Rough figures, taken from calculations and perturbed at random.

The value we adopt for the approximate r²SCAN with HSE06 band edges n-type Schottky barrier of the 3C-SiC(110)/MoB interface (remark: this method failed its lab check) is 0.8 eV.
The approximate HSE06 value of the energy of the highest-lying transition state in which the impurity atom moves for Si migration by the vacancy mechanism in CdTe (F-43m, zinc-blende, on Cd's site, paired with a vacancy of Cd, charge 0) is 1.81 eV.
Applied to Mg in place of Ge or Si at the interface of Si0.5Ge0.5 on Si(111) (1.95×10¹⁴ per cm²) (remark: the alloy is an ordered stand-in), approximate r²SCAN gives the dopant energy on the Si lattice site in the second Si0.5Ge0.5 atomic layer from the interface, relative to the primary interface site as -0.02 eV.
For Al on Hf's site next to F on O's site in HfZrO4 (Pc, an ordered alloy), the approximate r²SCAN E_rel (lowest found at r = 3.55 Å, q = 0, zero at the nearest pair) is 0.3 eV.
The E_m in the (0 0 1) plane (upper bound) obtained with approximate r²SCAN for interstitial S (S_i) diffusion in ordered crystalline GaInO4Zn (+2 charge state) is about 1.15 eV.
Approximate HSE06 | a substitutional Mg impurity at the Zn site next to a missing Zn atom in wurtzite OZn | pairing energy (energy cost of separating the pair) for neutral defects | -0.08 eV
Q: What is the approximate HSE06 pairing energy (energy cost of separating the pair) for neutral defects for a substitutional Be impurity at the Ga site next to interstitial Li in wurtzite GaN (P6_3mc, no. 186)? A: 4.07 eV.
Here the rigid work of separation for Ti3Fe in contact with ZrO2 (remark: a learned potential made the glass) is given by approximate r²SCAN as 4.45 J/m2.
The approximate HSE06 value of the 3D migration barrier for interstitial Br (Br_i) diffusion in zinc-blende GaP (-1 charge state) (remark: The lowest form's or the saddle's largest moves, in the smaller cell and then in HSE06, add up to over 0.8 Å, so HSE06's value is less sure) is 1.27 eV.
The approximate r²SCAN+rVV10 with HSE06 band edges barrier height for electrons going from MoTe2 to MgBr2 for a MgBr2/MoTe2 van der Waals heterostructure is 1.17 eV.
